Estimates only: a machine-learned model predicted what each named method would give, and no value below is a calculation or measurement. Some random noise has been added.

The short answer is that the ML-r2SCAN energy of segregation (dopant at the optimal interface site minus dopant in the semiconductor) for an extra carbon atom between lattice sites where BaSi$_6$ meets Si(001) (remark: an idealized interface) is -2.57 eV.
Entry for one gallium atom in place of a host Si atom where CaGe$_2$ meets Si(111) (remark: an idealized interface): ML-r2SCAN segregation energy (negative when the best interface site is more stable than a site inside the semiconductor) = -0.6 eV.
Property: segregation energy (negative when the best interface site is more stable than a site inside the semiconductor); system: magnesium on a host lattice site sitting between the YGe film and the Si(111) surface (remark: an idealized interface); ML-r2SCAN value: -2.6 eV.
With exchange and correlation described by ML-r2SCAN, the segregation energy per dopant atom for a single silver interstitial where NbGe$_2$ meets Ge(110) (remark: an idealized interface) is -1.8 eV.
Q: What is the ML-r2SCAN segregation energy per atom (most stable interface position minus a position inside the semiconductor) for an interstitial nickel atom at the buried interface of amorphous Lu$_{0.8}$Ti$_{0.2}$O$_{1.6}$-covered Si(001) (remark: an idealized interface; a learned potential made the glass)? A: about 0.0 eV.
Note that the ML-r2SCAN segregation energy per atom (most stable interface position minus a position inside the semiconductor) for the C_Ge substitutional defect at the junction of IrGe and Ge(110) (remark: an idealized interface) is about -0.7 eV.
Applied to a single tellurium atom replacing Si where Y$_3$Au$_2$ (relaxed from COD 2018283) meets Si(001) (remark: an idealized interface), ML-r2SCAN gives the energy of segregation (dopant at the optimal interface site minus dopant in the semiconductor) as about -2.99 eV.
For a system consisting of Nb$_3$Sn (relaxed from COD 1523423) on Si(110) with a substitutional beryllium atom at the interface (remark: an idealized interface), the ML-r2SCAN segregation energy is -2.1 eV.
Checked the ML-r2SCAN energy of segregation (dopant at the optimal interface site minus dopant in the semiconductor) for one palladium atom in an interstitial position at the SiGe(001) face beneath a layer of Y (hcp) (remark: an idealized interface) and got -2.0 eV.
Result for a single magnesium atom replacing Ge placed at the ScIr$_2$-on-Ge(111) interface (remark: an idealized interface), ML-r2SCAN level, segregation energy (best interface site versus semiconductor bulk, negative values favour pile-up): -1.30 eV.
Density functional theory with ML-r2SCAN puts the interfacial segregation energy for an interstitial scandium atom at the interface between amorphous Hf$_{0.9}$Si$_{0.1}$O$_{1.45}$N$_{0.36}$ and SiGe(001) (remark: an idealized interface; a learned potential made the glass) at -4.6 eV.
